Learned estimates of DFT results (not simulated directly).

ML-r²SCAN+rVV10 run on amorphous antimony-tellurium-selenium (18 at.% Sb, 76 at.% Te and 6 at.% Se) (remark: a learned potential made the glass) finished: density = 5.8 g/cm³
ML-r²SCAN+rVV10 run on amorphous Zn-Ba-Si-O (cation ratio Zn:Ba:Si = 41:33:26) (remark: a learned potential made the glass) finished: density = 4.8 g/cm³
ML-r²SCAN+rVV10 run on amorphous Zr-Ta-Si-Nb-O (cation ratio Zr:Ta:Si:Nb = 53:24:14:9) (remark: a learned potential made the glass) finished: density = 5.6 g/cm³
ML-r²SCAN+rVV10 run on amorphous indium-tellurium-selenium (63 at.% In, 13 at.% Te and 24 at.% Se) (remark: a learned potential made the glass) finished: density = 6.1 g/cm³
ML-r2SCAN meta-GGA run on amorphous Zr41N48Ta9B2 (remark: a learned potential made the glass) finished: density = 7.2 g/cm³
ML-r²SCAN+rVV10 run on amorphous Si23.7Al15.2O42.8N18.3 (remark: a learned potential made the glass) finished: density = 2.8 g/cm³
ML-r²SCAN+rVV10 run on amorphous arsenic-antimony-selenium (19 at.% As, 25 at.% Sb and 56 at.% Se) (remark: a learned potential made the glass) finished: density = 4.9 g/cm³
ML-r²SCAN+rVV10 run on amorphous Hf19.6Si14.8O59N6.6 (remark: a learned potential made the glass) finished: density = 6.5 g/cm³
ML-r²SCAN+rVV10 run on amorphous Hf33.6Sr2.9O50.1N13.3 (remark: a learned potential made the glass) finished: density = 9.3 g/cm³
ML-r²SCAN+rVV10 run on amorphous Si58Mg42 oxynitride with 30% N (remark: a learned potential made the glass) finished: density = 2.8 g/cm³
ML-r²SCAN+rVV10 run on amorphous zirconium-lanthanum-antimony-selenium (54 at.% Zr, 13 at.% La, 9 at.% Sb and 24 at.% Se) (remark: a learned potential made the glass) finished: density = 6.4 g/cm³
ML-r²SCAN+rVV10 run on amorphous Sb52Ge11S37 (remark: a learned potential made the glass) finished: density = 4.8 g/cm³
ML-r²SCAN+rVV10 run on amorphous Hf74Sc19Zr7 oxynitride with 32% N (remark: a learned potential made the glass) finished: density = 8.6 g/cm³
ML-r²SCAN+rVV10 run on amorphous Ga/Si-doped SnO2 (11 cation % Ga and 7 cation % Si) (remark: a learned potential made the glass) finished: density = 6.2 g/cm³
ML-r²SCAN+rVV10 run on amorphous Hf29.5Al5.2O62N3.3 (remark: a learned potential made the glass) finished: density = 8.9 g/cm³
ML-r²SCAN+rVV10 run on amorphous ZTO (Sn:Zn = 81:19) (remark: a learned potential made the glass) finished: density = 6.5 g/cm³
ML-r²SCAN+rVV10 run on amorphous Mg80Si16Ga4 oxide (remark: a learned potential made the glass) finished: density = 3.0 g/cm³
ML-r2SCAN meta-GGA run on amorphous tantalum-tungsten-cobalt (73 at.% Ta, 14 at.% W and 13 at.% Co) (remark: a learned potential made the glass) finished: density = 15.9 g/cm³
ML-r²SCAN+rVV10 run on amorphous P-doped ZnO (19 cation % P) (remark: a learned potential made the glass) finished: density = 4.8 g/cm³
ML-r2SCAN meta-GGA run on amorphous tungsten-gallium (61 at.% W and 39 at.% Ga) (remark: a learned potential made the glass) finished: density = 14.7 g/cm³
ML-r²SCAN+rVV10 run on amorphous (Te0.31Hf0.24Si0.23Zr0.22)O2 (remark: a learned potential made the glass) finished: density = 5.5 g/cm³
ML-r²SCAN+rVV10 run on amorphous Si78La14Ca8 oxynitride with 69% N (remark: a learned potential made the glass) finished: density = 3.6 g/cm³
ML-r²SCAN+rVV10 run on amorphous Sn-doped MgO (18 cation % Sn) (remark: a learned potential made the glass) finished: density = 4.0 g/cm³
ML-r2SCAN meta-GGA run on amorphous iron-cobalt-silicon-boron (69 at.% Fe, 12 at.% Co, 6 at.% Si and 13 at.% B) (remark: a learned potential made the glass) finished: density = 7.4 g/cm³
ML-r²SCAN+rVV10 run on amorphous Ti-Si-Mg-O (cation ratio Ti:Si:Mg = 51:30:19) (remark: a learned potential made the glass) finished: density = 3.3 g/cm³
ML-r²SCAN+rVV10 run on amorphous Ge14Hf76Se10 (remark: a learned potential made the glass) finished: density = 12.6 g/cm³
ML-r2SCAN meta-GGA run on amorphous Y80Ni20 (remark: a learned potential made the glass) finished: density = 5.0 g/cm³
ML-r²SCAN+rVV10 run on amorphous Si-P-Hf-Mg-O (cation ratio Si:P:Hf:Mg = 59:21:15:5) (remark: a learned potential made the glass) finished: density = 3.2 g/cm³
ML-r²SCAN+rVV10 run on amorphous Al44Hf32Si24 oxide (remark: a learned potential made the glass) finished: density = 5.2 g/cm³
ML-r²SCAN+rVV10 run on amorphous gallium-germanium-arsenic-selenium (18 at.% Ga, 34 at.% Ge, 27 at.% As and 21 at.% Se) (remark: a learned potential made the glass) finished: density = 5.0 g/cm³
ML-r²SCAN+rVV10 run on amorphous Si/Zn-doped In2O3 (13 cation % Si and 6 cation % Zn) (remark: a learned potential made the glass) finished: density = 6.3 g/cm³
ML-r²SCAN+rVV10 run on amorphous Si-Al-B-O (cation ratio Si:Al:B = 55:33:12) (remark: a learned potential made the glass) finished: density = 2.3 g/cm³